{"compound": "film of Ba₃Zr on a-ZrO₂, with 4.5 interfacial O atoms per nm²", "method": "ML-DFT-r2SCAN", "remark": "a learned potential made the glass", "unrelaxed work of separation [J/m2]": 3.33}
{"compound": "Ti₄Nb₂C₃S₃", "space_group": "C2/c", "method": "ML-DFT-HSE06", "estimated band gap Eg [eV]": 0.00}
{"compound": "Ni₂MnMg", "space_group": "I4/mmm", "method": "ML-DFT-PBEsol", "bulk elastic modulus [GPa]": 137}
{"compound": "Ca(001) on OsO2(110) (rutile structure)", "method": "ML-r²SCAN+rVV10", "remark": "this method failed a lab check", "interfacial work of separation [J/m2]": 3.74}
{"compound": "SrTb₃MgPt₂", "space_group": "Cm", "method": "ML-DFT-r2SCAN", "remark": "4f levels left out", "estimated band gap Eg [eV]": 0.00}
{"compound": "Cs₂Y₂Mg₂S₇", "space_group": "F4̄3m", "system": "Mg/Y site exchange, charge: 0", "method": "ML-DFT-r2SCAN", "formation energy of a pair of neighbouring anti-site defects [eV]": 0.76}
{"compound": "TlMgIO₆", "space_group": "P312", "method": "ML-DFT-HSE06", "estimated band gap Eg [eV]": 2.11}
{"compound": "Ni₃B in contact with N-terminated diamond(001)", "method": "ML-r²SCAN with HSE06 band edges", "remark": "this method failed a lab check", "Schottky barrier height for electrons [eV]": 3.18}
{"compound": "InP channel with an a-Ta₀.₉Sr₀.₁O₁.₇₁N₀.₄₃ dielectric", "method": "ML-r²SCAN with hybrid band edges", "remark": "a learned potential made the glass; this method failed a lab check", "electron tunneling barrier [eV]": 1.58}
{"compound": "GaAs/GaAsSb (Sb fraction 0.9375) interface (substrate: InAs(001))", "method": "ML-HSE06 with spin–orbit coupling", "remark": "this method failed a lab check", "conduction band offset (GaAs₀.₀₆₂₅Sb₀.₉₃₇₅ relative to GaAs) [eV]": 0.65}
{"compound": "Na₁₀Ta₃Cu₈Ge₂B", "space_group": "P321", "method": "ML-DFT-r2SCAN", "E_form [eV/atom]": 0.04}
{"compound": "Ti₂InC MAX phase", "system": "(101̄0) surface plane", "method": "an ML model of the study of adsorption in HSE06+D4 (starting from r²SCAN's structures)", "HSE06+D4 adsorption energy of hydrogen [eV]": -0.80}
{"compound": "K3Na3MoP4", "space_group": "P-1", "method": "ML-r²SCAN+rVV10", "effective mass of a hole (m*h) [m_0]": 2.98}
{"compound": "tetragonal Ba₃In₂O₆(001) covered by orthorhombic GeSe(100)", "method": "ML-r²SCAN+rVV10 with HSE06 band edges", "valence band offset (GeSe relative to Ba₃In₂O₆) [eV]": 1.74}
{"compound": "Co₃Mn", "space_group": "P4/mmm", "method": "ML-DFT-r2SCAN", "bare plasma frequency ωpl [eV]": 6.04}
{"compound": "amorphous Se₀.₃₈Ge₀.₃₇Te₀.₂₅", "method": "ML-r²SCAN+rVV10", "remark": "a learned potential made the glass", "Young's modulus of elasticity [GPa]": 20.9}
{"compound": "Sr6MgAg5", "space_group": "Immm", "method": "ML-DFT-r2SCAN", "bare plasma frequency ωpl [eV]": 4.39}
{"compound": "amorphous Se₀.₅₈Sb₀.₃₅In₀.₀₇", "method": "ML-DFT-r2SCAN", "remark": "a learned potential made the glass", "DC dielectric constant": 29.9}
{"compound": "ThCdN2", "space_group": "R-3m", "method": "ML-DFT-r2SCAN", "E_form [eV/atom]": -0.92}
{"compound": "Bi in Ti at 800 K", "method": "ML-DFT-r2SCAN", "intergranular segregation free energy [eV]": -0.38}
{"compound": "Rh2W3O12", "space_group": "Cmm2", "method": "ML-DFT-r2SCAN", "E_form [eV/atom]": -1.82}
{"compound": "CaMg13In4Fe2Ru6", "space_group": "P4/mmm", "method": "ML-DFT-PBEsol", "bulk elastic modulus [GPa]": 78}
{"compound": "Ga₄Hg₃Bi₈Se₂₁", "space_group": "Pna2₁", "method": "ML-DFT-r2SCAN", "high-frequency dielectric constant ε∞ (r2SCAN)": 10.7}
{"compound": "Li₂O(110) (antifluorite type) with an Ir(001) overlayer", "method": "ML-r²SCAN+rVV10 with HSE06 band edges", "Schottky barrier height for electrons [eV]": 3.75}
{"compound": "Ca₃In₂Ge₃", "space_group": "Pnma", "method": "ML-DFT-r2SCAN", "shear modulus μ [GPa]": 32.4}
{"compound": "Sm₂InIrO₆", "space_group": "P2₁/c", "method": "ML-DFT-r2SCAN", "bulk elastic modulus [GPa]": 185}
{"compound": "orthorhombic Cu₃Sn(100) contact to tetragonal BaHfN₂(001)", "method": "ML-r²SCAN+rVV10 with HSE06 band edges", "remark": "this method failed a lab check", "Schottky barrier height for electrons [eV]": 1.29}
{"compound": "amorphous Ge10Te57Se33", "method": "ML-r²SCAN+rVV10", "remark": "a learned potential made the glass", "Young's modulus of elasticity [GPa]": 17.3}
{"compound": "Zn₂Sc₂Mo₂O₉", "space_group": "P3̄c1", "method": "ML-DFT-r2SCAN", "bulk elastic modulus [GPa]": 190}
{"compound": "Cs₂Gd₂TeSe₃", "space_group": "P3m1", "method": "ML-r²SCAN+rVV10", "effective mass of a hole (m*h) [m_0]": 0.80}
{"compound": "BaIn2Se2", "space_group": "R-3m", "system": "(10-14) surface, from the bulk band edges", "method": "ML-DFT-HSE06", "E_vac − E_VBM [eV]": 3.48}
{"compound": "amorphous Si78Mg22 oxynitride with 9% N", "method": "ML-DFT-HSE06", "remark": "a learned potential made the glass", "estimated gap with tail states [eV]": 4.92}